crystal  space group  theory  formation enthalpy [eV atom⁻¹]
Pb4Mo5Si4O22  C2/m  ML-r2SCAN  -2.25
Rb16NaAc8Tl7Br48  P-1  ML-r2SCAN+rVV10  -1.93
Rb3Sr4CaHf7P3O28  R3  ML-SCAN  -3.25
Sr3Au2  R-3  ML-r2SCAN+rVV10  -0.67
Ag2HgSn2O4  P63/m  ML-r2SCAN+rVV10  -0.94
Na3CaYSiN4  C2/m  ML-r2SCAN  -0.92
Lu7ThV5Re2CoC32  Pm  ML-HSE06  -0.21
LaCu2Al  P6_3/mmc  ML-r2SCAN  -0.31
Ge6IrNi5  Cmmm  ML-r2SCAN  -0.18
SnInGa3  P2_1/m  ML-r2SCAN  0.09
MgRh6B5  C2/m  ML-r2SCAN  -0.41
Lu2Ga2Hg  Cmmm  ML-r2SCAN  -0.59